Provenance: each value below was estimated by a machine-learned model emulating the named method, and none was calculated or measured. Some random noise has been added.

At the surrogate HSE06 level, the neutral-pair binding energy (positive when the pair is more stable than its separate neutral parts) for F occupying one Si site and the Na_i defect in adjacent positions in the Si (Fd-3m) lattice is 2.0 eV.
Based on surrogate HSE06, the binding energy (cost of moving the two defects far apart, all species neutral) for the H-on-Si substitution next to the Nb_Si substitutional defect in SiGe (F-43m) is estimated at about 2.5 eV.
We consider a vacancy decorated with two N and two Zn on adjacent substitutional sites in silicon (remark: all defects neutral), for which the surrogate HSE06 total cluster binding energy is about 7.9 eV.
Surrogate HSE06 predicts the incremental binding energy (separate cluster and interstitial minus the combined complex, all neutral) for the Hf interstitial added to a vacant site bordered by one Te in substitutional positions in germanium to be about 2.5 eV.
Estimated neutral-pair binding energy for a single Zn interstitial and a vacancy on the Ge sublattice on neighbouring sites in SiGe, ordered as zinc blende (the real alloy is random) (surrogate HSE06): about 4.1 eV.
For the Pd_i defect adjacent to the Fe interstitial in SiGe (remark: all defects neutral), the defect-defect binding energy expected from surrogate HSE06 is about 0.7 eV.
Q: What is the surrogate HSE06 attachment energy (one extra neutral interstitial joining a neutral cluster, positive if bound) for the vacancy-centred Mg4V cluster in Ge with an interstitial W atom attached? A: 2.6 eV.
Question: For the Ag interstitial with a substitutional Se atom as its nearest neighbour in Ge, what is the defect-pair binding energy (all species neutral, positive for attraction) in surrogate HSE06? Answer: 0.9 eV.
The value we adopt for the surrogate HSE06 interstitial binding energy (relative to the existing neutral cluster and a distant neutral interstitial, positive if bound) of the Mn_i defect bound to a monovacancy with one Bi substituted in its first shell in Si is 2.54 eV.
In this work, the defect-pair binding energy (all species neutral, positive for attraction) for the nearest-neighbour pair of Zn at an interstitial site and a single N atom replacing Si in SiGe at the surrogate HSE06 level is 2.6 eV.
Density functional theory with surrogate HSE06 puts the binding energy for a single H interstitial immediately neighbouring one Nb atom in an interstitial position in SiGe (remark: all defects neutral) at about 1.5 eV.
If surrogate HSE06 is used for a defect pair in SiGe, ordered as zinc blende (the real alloy is random) with substitutional Ta on the Ge site next to Fe occupying one Ge site, the resulting pair stabilization energy (energy saved by combining two neutral defects into a neutral complex) is 1.2 eV.
